compound & symmetry & system & functional & remark & result \\
\hline
SnZnAg$_2$Sr & Imm2 & - & ML-r2SCAN meta-GGA & - & reflectance (450 nm) 62.7 % \\
FePSe$_3$ & Cc & - & ML-r2SCAN+rVV10 & - & magnetic moment 0.000 μB/atom \\
Hf2ZrSi2 & P4/mbm & - & ML-r2SCAN meta-GGA & - & elastic constant (C66) 90.6 GPa \\
Ni$_4$InCu$_3$Ca$_2$ & P$\bar{4}$m2 & - & ML-r2SCAN meta-GGA & - & Poisson ratio 0.342 \\
WPt$_6$Ti & Cmmm & - & ML-r2SCAN meta-GGA & - & cohesive energy with spin-orbit coupling 5.92 eV/atom \\
SnAuCs$_2$ & I$\bar{4}$c2 & - & ML-r2SCAN+SOC & - & conduction spin splitting 2.3 meV \\
CdNa$_6$Cl$_8$ & Fm$\bar{3}$m & Se on the Cl site (SeCl), defect formation energy minimized over growth conditions & ML-r2SCAN with HSE06 band edges & further charges may be stable & formation energy with Fermi level at valence band top (charge +1) 0.15 eV \\
PaLiNa$_2$Se$_4$ & P2/m & - & ML-r2SCAN+rVV10 & - & volume 24.1 Å³/atom \\
C$_{18}$H$_{20}$CuS$_4$O$_6$ & P$\bar{1}$ & (1$\bar{1}$1) facet & ML-r2SCAN+rVV10 & - & filled surface states above valence top 0.161 eV \\
Zn4Au & I4/m & - & ML-r2SCAN meta-GGA & - & lowest plasmon 11.6 eV \\
LaYP$_4$PtRh & P2/m & - & ML-r2SCAN meta-GGA & - & unscreened plasma energy of free electrons 3.12 eV \\
Sn$_4$MgHfTe$_5$S$_2$ & P2 & - & ML-r2SCAN+rVV10 & - & volume 29.4 Å³/atom \\
Ca2(BO3)(OH) & P21 & - & ML-r2SCAN shifted to the HSE06 gap & - & birefringence at 589 nm 0.036 \\
SbOF$_3$ & P2$_1$2$_1$2$_1$ & - & ML-r2SCAN+U and HSE06 & - & size of hydrostatic d 0.00 pC/N \\
SnScLa & I4/mmm & - & ML-r2SCAN meta-GGA & - & colour CIELAB (L*) 73.7 \\
Fe$_4$SrSi$_4$ & P4$_2$/nmc & - & ML-r2SCAN meta-GGA & - & interband ε2 (1 eV) 30.3 \\